Surrogate-model predictions

Compound  Space group  System  Method  Remark  Result
ZnTe  F-43m  complex of Br replacing a Te atom and a K_i interstitial  ML-HSE06  -  binding energy (Fermi level at mid-gap) -0.2 eV
polar orthorhombic HfO2  -  extra H atom between lattice sites adjacent to the F_i defect  surrogate HSE06  -  binding energy for all-neutral constituents 4.78 eV
rutile SnO2  -  Cl on O's site next to Si on O's site  estimated HSE06  -  energy released by the reaction Cl_O(+1) + Si_O(0) → Cl_O–Si_O(+1) 0.55 eV
hexagonal La2O3  -  Be_La substitutional defect next to one Si atom in place of a host La atom  ML-estimated HSE06  shallow levels aren't counted  0/-2 thermodynamic level (from VBM) 4.69 eV
Si2N2O  Cmc21  F on N's site next to K on Si's site  ML-predicted HSE06  shallow levels aren't counted  (-1/-2) level measured from the valence band maximum 4 eV
zinc-blende GaAs  -  In_Ga-C_i pair  ML-HSE06  -  binding energy (positive if they attract) (In_Ga(0) + C_i(+1) → In_Ga–C_i(+1)) 0.16 eV
α-quartz GeO2  P3121  Y_Ge-Li_i pair  estimated HSE06  -  binding energy (positive if they attract) (Fermi level at the conduction band's bottom) 0.26 eV
zinc-blende CdTe  F-43m  nearest-neighbor pair of Re at a Cd site and Ag replacing a Cd atom  ML-predicted HSE06  -  equilibrium binding energy at mid-gap 0.32 eV
AlAs  F-43m  Ge migration by the interstitial mechanism, zinc-blende, charge 0  ML-r2SCAN  -  kinetic barrier to long-range diffusion 0.99 eV
anatase TiO2  -  Ga occupying one Ti site in the first coordination shell of the Ni_i defect  surrogate HSE06  -  Fermi-level-dependent binding energy at mid-gap 0.48 eV
4H-SiC  P63mc  O at a C site next to substitutional Sn on the Si sublattice  surrogate HSE06  shallow levels aren't counted  transition level above valence band (+1/0) 1.96 eV
InGaAs2  P-4m2  interstitially diffusing Y with charge +3, ordered zinc-blende  ML-predicted r2SCAN  -  migration barrier 1.22 eV
zinc-blende SiGe  -  nearest-neighbor pair of an extra, interstitial Ge atom and N at a Ge site, an ordered alloy  ML-HSE06  -  complex binding energy, N_Ge(-1) + Ge_i(0) → N_Ge–Ge_i(-1) 2.15 eV
β-Ga2O3  -  Cr at an interstitial site paired with Te on the O sublattice at nearest-neighbour distance  ML-HSE06  shallow levels aren't counted  thermodynamic +6/+5 level above the valence band 0.26 eV
zinc-blende BAs  -  Zr interstitial in the 0 charge state  ML-r2SCAN  -  migration enthalpy 2.71 eV
α-Al2O3  -  Br replacing an O atom paired with S on the O site  estimated HSE06  shallow levels aren't counted  +2/+1 ionization level above the VBM 1.46 eV
diamond (C)  -  interstitial Cr atom and substitutional F on the C site on neighbouring sites  surrogate HSE06  shallow levels aren't counted  +2/+1 ionization level above the VBM 0.25 eV
monoclinic ZrO2  -  nearest-neighbor pair of a chlorine interstitial and substitutional silicon on the zirconium sublattice  ML-HSE06  shallow levels aren't counted  position of the +2/+1 level above the VBM 0.6 eV
molybdenite (MoS2)  P63/mmc  interstitial Be next to interstitial Be  ML-estimated HSE06  -  energy gain upon Be_i(+1) + Be_i(+1) → Be_i–Be_i(+2) 0.69 eV
cuprite Cu2O  -  +3 state of Sb atom at an interstitial site  estimated HSE06  -  kinetic barrier to long-range diffusion 0.98 eV
Y2O3  Ia-3  B on interstitial sites carrying total charge +1, bixbyite  ML-estimated r2SCAN  -  migration barrier 1.5 eV
silicon  -  Ag on a lattice site next to vanadium in an interstitial position  ML-estimated HSE06  shallow levels aren't counted  transition level below conduction band (+1/0) 0.84 eV
c-In2O3  -  vacancy left by a missing In atom in the first coordination shell of a single Li interstitial  ML-estimated HSE06  shallow levels aren't counted  +2/+1 thermodynamic level (from VBM) 0.44 eV
c-BN  -  nearest-neighbour pair of As occupying one N site and Cr at an interstitial site  estimated HSE06  -  energy lowering upon pairing, As_N(0) + Cr_i(0) → As_N–Cr_i(0) 0.77 eV
AlN  -  0 state of interstitial Ar atoms, wurtzite  ML-r2SCAN  -  migration energy 1.14 eV
β-Si3N4  -  Be on Si's site next to La on Si's site  estimated HSE06  -  binding energy (positive if they attract) (between neutral defects) 2.24 eV
wurtzite GaN  -  Ba_Ga substitution next to a Ni atom occupying a Ga site  ML-HSE06  -  neutral-state association energy 0.83 eV
zinc-blende ZnSe  F-43m  complex of the Te_Se substitutional defect and N at an interstitial site at nearest-neighbour separation  ML-predicted HSE06  -  energy released by the reaction Te_Se(0) + N_i(+1) → Te_Se–N_i(+1) 0.38 eV
α-quartz SiO2  -  nearest-neighbor pair of an oxygen interstitial and potassium at a silicon site  ML-estimated HSE06  -  binding energy with pair and constituents neutral 3.09 eV
sphalerite (ZnS)  -  Ca_Zn-Cu_i complex  surrogate HSE06  shallow levels aren't counted  transition level below conduction band (+1/-1) 0.49 eV
crystalline InGaZnO4, with Ga and Zn ordered in rows  -  complex of a single Ti atom replacing In and B substituting for Ga at nearest-neighbour separation  ML-estimated HSE06  shallow levels aren't counted  thermodynamic +2/+1 level above the valence band 0.01 eV
α-SnO  -  nearest-neighbor pair of Lu replacing a Sn atom and C in place of one O atom  estimated HSE06  -  charge-conserving binding energy for C_O(+4) + Lu_Sn(-1) → C_O–Lu_Sn(+3) 1.39 eV